According to ML-r2SCAN+rVV10, melt-quenched amorphous In7Se67S26 (remark: a learned potential made the glass) has a mass density ρ_m of 3.88 g/cm3.
At the ML-r2SCAN+rVV10 level, melt-quenched amorphous 55ZrO2-26.5HfO2-12.7TiO2-5.8Y2O3 (mol%) (remark: a learned potential made the glass) shows a mass density ρ_m of 6.33 g/cm3.
At the ML-r2SCAN+rVV10 level, melt-quenched amorphous Lu0.54Sc0.46O0.6N0.6 (remark: a learned potential made the glass) shows a mass density ρ_m of 7.15 g/cm3.
At the ML-r2SCAN+rVV10 level, amorphous W81In19 oxide (remark: a learned potential made the glass) shows a mass density ρ_m of 5.64 g/cm3.
According to ML-r2SCAN meta-GGA, a-Fe66B23W11 (remark: a learned potential made the glass) has a mass density ρ_m of 9.18 g/cm3.
According to ML-r2SCAN+rVV10, melt-quenched amorphous 40.5Ta2O5-39.6Al2O3-19.8TiO2 (mol%) (remark: a learned potential made the glass) has a mass density ρ_m of 5.79 g/cm3.
According to ML-r2SCAN+rVV10, melt-quenched amorphous Sb32Ge27Se41 (remark: a learned potential made the glass) has a mass density ρ_m of 5.22 g/cm3.
According to ML-r2SCAN+rVV10, melt-quenched amorphous 42.5Nb2O5-24.2Bi2O3-33.3ZnO (mol%) (remark: a learned potential made the glass) has a mass density ρ_m of 6.02 g/cm3.
According to ML-r2SCAN+rVV10, melt-quenched amorphous Sn57Se43 (remark: a learned potential made the glass) has a mass density ρ_m of 5.59 g/cm3.
At the ML-r2SCAN+rVV10 level, melt-quenched amorphous Ge53S47 (remark: a learned potential made the glass) shows a mass density ρ_m of 3.77 g/cm3.
At the ML-r2SCAN+rVV10 level, melt-quenched amorphous Ag6Se84Te10 (remark: a learned potential made the glass) shows a mass density ρ_m of 4.79 g/cm3.
According to ML-r2SCAN+rVV10, amorphous K52Hf35Pb7Sb6 oxide (remark: a learned potential made the glass) has a mass density ρ_m of 5.85 g/cm3.
According to ML-r2SCAN meta-GGA, a-Fe60B28Ta12 (remark: a learned potential made the glass) has a mass density ρ_m of 9.09 g/cm3.
At the ML-r2SCAN+rVV10 level, melt-quenched amorphous Si0.59Al0.41O0.806N0.659 (remark: a learned potential made the glass) shows a mass density ρ_m of 2.91 g/cm3.
At the ML-r2SCAN+rVV10 level, melt-quenched amorphous 77La2O3-17.7HfO2-5.3ZrO2 (mol%) (remark: a learned potential made the glass) shows a mass density ρ_m of 6.51 g/cm3.
At the ML-r2SCAN+rVV10 level, melt-quenched amorphous Al0.48Si0.28Hf0.24O1.28N0.32 (remark: a learned potential made the glass) shows a mass density ρ_m of 4.81 g/cm3.
At the ML-r2SCAN+rVV10 level, amorphous Si66Ti22Ca12 oxynitride with 25% N (remark: a learned potential made the glass) shows a mass density ρ_m of 2.89 g/cm3.
At the ML-r2SCAN+rVV10 level, amorphous Y72Fe28 oxide (remark: a learned potential made the glass) shows a mass density ρ_m of 5.16 g/cm3.
According to ML-r2SCAN+rVV10, melt-quenched amorphous Sb44Ge8Se48 (remark: a learned potential made the glass) has a mass density ρ_m of 5.30 g/cm3.
At the ML-r2SCAN+rVV10 level, amorphous Al75Sc25 oxynitride with 49% N (remark: a learned potential made the glass) shows a mass density ρ_m of 3.26 g/cm3.
At the ML-r2SCAN+rVV10 level, melt-quenched amorphous 76.5SiO2-16.7La2O3-6.8B2O3 (mol%) (remark: a learned potential made the glass) shows a mass density ρ_m of 3.56 g/cm3.
At the ML-r2SCAN+rVV10 level, amorphous Ni80Bi20 oxide (remark: a learned potential made the glass) shows a mass density ρ_m of 6.93 g/cm3.
According to ML-r2SCAN+rVV10, melt-quenched amorphous 77Ta2O5-12.4ZnO-10.6ZrO2 (mol%) (remark: a learned potential made the glass) has a mass density ρ_m of 7.40 g/cm3.
At the ML-r2SCAN+rVV10 level, melt-quenched amorphous 67ZrO2-11.7Al2O3-21.2HfO2 (mol%) (remark: a learned potential made the glass) shows a mass density ρ_m of 5.94 g/cm3.
According to ML-r2SCAN meta-GGA, melt-quenched amorphous Zr67N29Ir4 (remark: a learned potential made the glass) has a mass density ρ_m of 6.97 g/cm3.
According to ML-r2SCAN+rVV10, melt-quenched amorphous 71.8SiO2-28.2La2O3 (mol%) (remark: a learned potential made the glass) has a mass density ρ_m of 4.40 g/cm3.
According to ML-r2SCAN+rVV10, melt-quenched amorphous Si43Ni30Te27 (remark: a learned potential made the glass) has a mass density ρ_m of 4.84 g/cm3.
At the ML-r2SCAN+rVV10 level, amorphous Zn47Sn34Ga19 oxide (remark: a learned potential made the glass) shows a mass density ρ_m of 6.00 g/cm3.
At the ML-r2SCAN+rVV10 level, amorphous S86Si14 oxide (remark: a learned potential made the glass) shows a mass density ρ_m of 2.80 g/cm3.
At the ML-r2SCAN meta-GGA level, a-Nb60Zr33Si7 (remark: a learned potential made the glass) shows a mass density ρ_m of 7.38 g/cm3.
According to ML-r2SCAN+rVV10, melt-quenched amorphous 86TiO2·14HfO2 (remark: a learned potential made the glass) has a mass density ρ_m of 4.80 g/cm3.
At the ML-r2SCAN+rVV10 level, melt-quenched amorphous Lu0.75Li0.2B0.05O1.011N0.193 (remark: a learned potential made the glass) shows a mass density ρ_m of 8.30 g/cm3.